The ML-estimated formation enthalpy per atom of GaAu3O6 is on the order of -0.52 eV/atom.